Approximate values from a learned model for possibly hypothetical materials (not simulated directly):

Q: What does ML-r2SCAN+rVV10 give for SnCu₂CaSiTe₄ (#9) (remark: without LO-TO splitting)?
A: The highest zone-center phonon frequency is 371 cm-1.

Q: What does ML-DFT (r2SCAN) give for TbRhN2 (Cmcm) (remark: without LO-TO splitting)?
A: The highest zone-center phonon frequency is 787 cm-1.

Q: What does ML-DFT (r2SCAN) give for MgGa2Ge2 (P-3m1) (remark: without LO-TO splitting)?
A: The highest zone-center phonon frequency is 239 cm-1.

Task: estimate the ML-DFT (r2SCAN) result for SrB2O4 (R3c) (remark: without LO-TO splitting).
Answer: highest zone-center phonon frequency 1491 cm-1

Task: estimate the ML-r2SCAN+U result for HfMn₃Sr₄O₁₂ (#166) (remark: without LO-TO splitting).
Answer: highest zone-center phonon frequency 831 cm-1

Task: estimate the ML-HSEsol result for ordered Hg₀.₅Zn₀.₅Te₀.₂₅Se₀.₇₅ (#5) (remark: without LO-TO splitting).
Answer: highest zone-center phonon frequency 211 cm-1

Task: estimate the ML-r2SCANh result for WAlAuO₆ (#57) (remark: without LO-TO splitting).
Answer: highest zone-center phonon frequency 951 cm-1

Task: estimate the ML-r2SCAN+U result for AuFe₂LiSe₃O₁₁ (#194) (remark: without LO-TO splitting).
Answer: highest zone-center phonon frequency 894 cm-1

Q: What does ML-DFT (r2SCAN) give for CrLiO₃ (#161) (remark: without LO-TO splitting)?
A: The highest zone-center phonon frequency is 894 cm-1.

Task: estimate the ML-PBEsol+U result for OsCuF₆ (#2) (remark: without LO-TO splitting).
Answer: highest zone-center phonon frequency 626 cm-1

Task: estimate the ML-DFT (r2SCAN) result for NbLiSe₂ (#164) (remark: without LO-TO splitting).
Answer: highest zone-center phonon frequency 348 cm-1

Q: What does ML-DFT (r2SCAN) give for In₂Y₆N (#225) (remark: without LO-TO splitting)?
A: The highest zone-center phonon frequency is 370 cm-1.

Q: What does ML-DFT (r2SCAN) give for BaZr2O5 (Cmcm) (remark: without LO-TO splitting)?
A: The highest zone-center phonon frequency is 762 cm-1.

Q: What does ML-r2SCAN+rVV10 give for MgCdP4 (Pc) (remark: without LO-TO splitting)?
A: The highest zone-center phonon frequency is 470 cm-1.

Task: estimate the ML-r2SCAN+U result for Ni₂PO₄F (#15) (remark: without LO-TO splitting).
Answer: highest zone-center phonon frequency 1123 cm-1

Task: estimate the ML-DFT (r2SCAN) result for Al₆Sr₄O₁₂Se (#217) (remark: without LO-TO splitting).
Answer: highest zone-center phonon frequency 938 cm-1

Q: What does ML-r2SCAN+U give for Mn₁₆Ra₇TeO₃₄ (#1) (remark: without LO-TO splitting)?
A: The highest zone-center phonon frequency is 724 cm-1.

Task: estimate the ML-HSE06+D3 result for Cu2CdTiTe4 (I-42m) (remark: without LO-TO splitting).
Answer: highest zone-center phonon frequency 280 cm-1

Q: What does ML-DFT (r2SCAN) give for Zr₆ScP₈ (#225) (remark: without LO-TO splitting)?
A: The highest zone-center phonon frequency is 370 cm-1.

Q: What does ML-r2SCAN+U give for CoGaF₄ (#65) (remark: without LO-TO splitting)?
A: The highest zone-center phonon frequency is 544 cm-1.

Task: estimate the ML-r2SCANh result for IrScTe (#216) (remark: without LO-TO splitting).
Answer: highest zone-center phonon frequency 236 cm-1

Task: estimate the ML-PBEsol+U result for RhRb₃F₇ (#8) (remark: without LO-TO splitting).
Answer: highest zone-center phonon frequency 576 cm-1

Q: What does ML-DFT (r2SCAN) give for Bi₅La₆Te (#12) (remark: without LO-TO splitting)?
A: The highest zone-center phonon frequency is 136 cm-1.

Q: What does ML-DFT (r2SCAN) give for Zn₃Dy₄CaS₁₀ (#174) (remark: without LO-TO splitting)?
A: The highest zone-center phonon frequency is 370 cm-1.